Predictions of a model fitted to DFT for possibly hypothetical materials (not simulated directly)

We ran ML-r²SCAN on a (110)-oriented surface of cubic AuScZn<sub>2</sub> in F-43m and found that its surface energy is 1.2 J/m2. When a Pb(100) contact to single-layer MoSSe (Se side down) is calculated with ML-r2SCAN+rVV10, the work of adhesion W<sub>adh</sub> for rigid separation is 0.4 J/m2. We ran ML-r²SCAN on a (10-1)-oriented surface of monoclinic FrO<sub>4</sub>PZn in P2<sub>1</sub>/c (from the bulk band edges) and found that its ionisation energy is 6.4 eV. We ran ML-r2SCAN+rVV10 on a (20-1)-oriented surface of monoclinic FInP<sub>2</sub>S<sub>4</sub> in C2/m (from the bulk band edges) and found that its ionisation energy is 6.2 eV. When the Pr(0001)/cubic CdS(110) interface is calculated with ML-r2SCAN+rVV10 with HSE06 band edges (remark: this method failed a lab check; 4f levels left out), the E<sub>c</sub> − E<sub>F</sub> at the interface is 0.0 eV. We ran ML-HSE on amorphous Al61Si31Ta8 oxide (remark: a learned potential made the glass) and found that its predicted electronic gap counting tail states is 5.3 eV. When triclinic Cu<sub>5</sub>Ir<sub>5</sub>P<sub>24</sub>S<sub>16</sub> in P1 is calculated with ML-GGA-PBEsol, the enthalpy of formation is -0.4 eV atom⁻¹. We ran ML-r2SCAN+rVV10 with HSE06 band edges on a CoSi<sub>2</sub>(110) contact to single-layer GaS (remark: this method failed a lab check) and found that its E<sub>c</sub> − E<sub>F</sub> at the interface is 0.8 eV. When Ga<sub>0.81</sub>Ti<sub>0.19</sub>O<sub>1.595</sub> glass is calculated with ML-r²SCAN (remark: a learned potential made the glass), the predicted electronic gap counting tail states is 3.2 eV. We ran ML-r2SCAN+U on a learned potential's paths on Bi migration by the vacancy mechanism in CaBi2MnO6 in R3 (charge: 2, path: the easiest) and found that its migration energy barrier is 2.1 eV. We ran ML-r²SCAN on Ta4W3Mg in P4/mmm and found that its enthalpy of formation is 0.0 eV atom⁻¹. We ran ML-r²SCAN on Co<sub>67</sub>P<sub>7</sub>Si<sub>8</sub>Ta<sub>18</sub> glass (remark: a learned potential made the glass) and found that its mass density ρ<sub>m</sub> is 10.6 g/cc. When Cr replacing Al in cubic ordered AlSb<sub>0.125</sub>As<sub>0.875</sub> in F-43m is calculated with ML-HSE (remark: further charges may be stable), the (0/1-) defect level above the top of the valence band is 1.0 eV. When Sn on In's site in InGa3As4 in P-43m is calculated with ML-HSE (remark: further charges may be stable), the (1+/0) defect level above the top of the valence band is 1.0 eV. We ran ML-r2SCAN+rVV10 on Ag2CdMnSe2S2 in Cm and found that its enthalpy of formation is -0.4 eV atom⁻¹. When a-Al<sub>2</sub>O<sub>3</sub> with a largely disordered BeTi overlayer, interfacial oxygen 4.5 nm⁻² is calculated with ML-r²SCAN (remark: a learned potential made the glass; this method failed a lab check), the effective workfunction Φ<sub>eff</sub> is 3.7 eV. We ran ML-r2SCAN+rVV10 on monoclinic HfKNaS<sub>3</sub> in C2/m and found that its effective mass of electrons is 0.9 mₑ. When Zr<sub>0.76</sub>Ca<sub>0.24</sub>O<sub>1.76</sub> glass is calculated with ML-r²SCAN (remark: a learned potential made the glass), the static dielectric constant is 21. When monoclinic InS<sub>3</sub>ScZn in P2<sub>1</sub> is calculated with ML-r2SCAN+rVV10, the compression modulus is 37 GPa. When a (10-12)-oriented surface of trigonal AgLuTe<sub>2</sub> in P-3m1 is calculated with ML-r²SCAN, the ionisation energy is 5.1 eV. When NiPbCu2F8 in I422 is calculated with ML-r2SCAN+U, the predicted band gap E<sub>g</sub> is 2.5 eV. When monoclinic BiO<sub>33</sub>Ta<sub>12</sub> in C2 is calculated with ML-r²SCAN, the enthalpy of formation is -2.9 eV atom⁻¹. We ran ML-r2SCAN+rVV10 on Mo14H18Br2CdN2 in P-1 and found that its hole effective mass m<sub>p</sub>* is 5 mₑ. We ran ML-r²SCAN on OsTa on amorphous HfO2 (remark: a learned potential made the glass; this method failed a lab check) and found that its effective workfunction Φ<sub>eff</sub> is 3.9 eV.